Output of a DFT surrogate for real and hypothetical materials

Calculations on Zr₃Ti₆Cu₃CN₃ (P2) with ML-r2SCAN yield a compression modulus of 175 GPa. Calculations on Ge₃P₂Te₆ (R3m) with ML-r2SCAN+rVV10 yield a compression modulus of 34 GPa. Calculations on Ga₆Cu₂Sb₄SeO₈ (Amm2) with ML-r2SCAN yield a compression modulus of 74 GPa. With ML-PBEsol, we obtain for AuVSi (Pnma) a compression modulus of 168 GPa. With ML-r2SCAN, we obtain for Ba₂NiZn₇ (Pmn2₁) a compression modulus of 47 GPa. With ML-r2SCAN, we obtain for NiSn₄Au (C2/m) a compression modulus of 76 GPa. With ML-r2SCAN, we obtain for Sc₂Zn₄Ni₃Au₃ (Pc) a compression modulus of 130 GPa. With ML-r2SCAN+U, we obtain for GeV₃O₉ (P42₁2) a compression modulus of 38 GPa.